Crystal  Symmetry  Case  Method  Remark  Result
tetragonal HfIn  P4/nmm, No. 129  (110) slab  ML-r2SCAN+D4  -  work function 4.11 eV
La4Mg6Zn3Cu2Ag15  Pmm2  -  ML-r²SCAN  -  energy of formation -0.21 eV per atom
Y3RhZn2  P4/mmm  -  ML-r²SCAN  -  bulk modulus 78 GPa
interface of In0.3125Ga0.6875As with In0.1875Al0.5625Ga0.25As on GaAs(001)  -  -  ML-HSE06 + spin-orbit coupling  this method failed a lab check  hole barrier from the first layer into the second 0.37 eV
cubic ZnNa6F8  Fm-3m, No. 225  -  ML-r²SCAN  -  mean electron mass 0.60 electron masses
rhombohedral Ga7Ge9Te8  R3m, No. 160  -  ML-r2SCAN+rVV10  -  estimated band gap 0.00 eV
monolayer SnSe2 in contact with Ir(110)  -  -  ML-r2SCAN+rVV10 with HSE06 band edges  this method failed a lab check  electron barrier 0.27 eV
monoclinic C4H2Mo3  Pc, No. 7  -  ML-r2SCAN+rVV10  without LO-TO splitting  top optical phonon 1848 cm⁻¹
tetragonal PdFeZr2Sb2  I-42d, No. 122  -  ML-r²SCAN  -  shear modulus 69 GPa
orthorhombic CuYSrS3  Cmcm, No. 63  (130) slab  ML-RPBE  -  adsorption energy of O by RPBE 1.49 eV
hexagonal Os3WZr3Si2  P-62m, No. 189  -  ML-r²SCAN  -  shear modulus 120 GPa
non-crystalline Ge–S (12 at.% Ge and 88 at.% S)  -  -  an ML model of a learned potential  -  density 2.15 g/cm³
amorphous Ni40Bi31Pb29 oxide  -  -  ML-r2SCAN+rVV10  a learned potential made the glass  formation energy -1.30 eV/atom
orthorhombic Pt24FeCa7O48  Cmmm, No. 65  substitutional fluorine on the oxygen site (F(O))  ML-r2SCAN with HSE06 band edges  further charges may be stable  transition level above valence band (+1/0) 0.80 eV
orthorhombic Mn3Se2Te  Pmmn, No. 59  -  ML-r2SCAN+rVV10  -  shear modulus 17.4 GPa
rhombohedral Ga3Cu3La  R-3, No. 148  -  ML-HSE06  -  estimated band gap 0.00 eV